At the ML model of a learned potential level, amorphous Sr57As38Ti5 oxynitride with 27% N shows a density (d) of 4.31 g/cm^3.
At the ML model of a learned potential level, SiAlScOx glass (Si:Al:Sc = 35:36:29) shows a density (d) of 2.87 g/cm^3.
At the ML model of a learned potential level, amorphous Si54Ta46 oxide shows a density (d) of 4.33 g/cm^3.
According to an ML model of a learned potential, amorphous Si52Al30Ta18 oxynitride with 37% N has a density (d) of 3.93 g/cm^3.
According to an ML model of a learned potential, amorphous Sc37Si33Al30 oxynitride with 12% N has a density (d) of 3.07 g/cm^3.
At the ML model of a learned potential level, Ga–Ge–Te–S glass (33 at.% Ga, 34 at.% Ge, 10 at.% Te and 23 at.% S) shows a density (d) of 4.45 g/cm^3.
According to an ML model of a learned potential, amorphous Si25Ge4S71 has a density (d) of 1.79 g/cm^3.
According to an ML model of a learned potential, amorphous Se93Ti7 oxide has a density (d) of 3.75 g/cm^3.
According to an ML model of a learned potential, Ga–Te–Se glass (8 at.% Ga, 16 at.% Te and 76 at.% Se) has a density (d) of 4.53 g/cm^3.
At the ML model of a learned potential level, SiSrOx glass (Si:Sr = 84:16) shows a density (d) of 2.58 g/cm^3.
At the ML model of a learned potential level, amorphous Sb75Sc25 oxide shows a density (d) of 4.31 g/cm^3.
At the ML model of a learned potential level, aluminum gallium oxide glass (Ga/(Al+Ga) = 0.42) shows a density (d) of 3.55 g/cm^3.